Neural-network predictions for materials that may not exist (not first-principles results):

Task: estimate the ML-r²SCAN+U and HSE06 result for MnFe2F8·2H2O [C2/c].
Answer: static εr 7.6

Task: estimate the ML-DFT (r2SCAN) result for Y₆B₂SiS₁₄ [P3].
Answer: static εr 15.7

Task: estimate the ML-r²SCAN+U and HSE06 result for ScF3 [P-1].
Answer: static εr 7.1

Task: estimate the ML-DFT (r2SCAN) result for Mg₃PAs [Pm3̄m].
Answer: static εr 31.8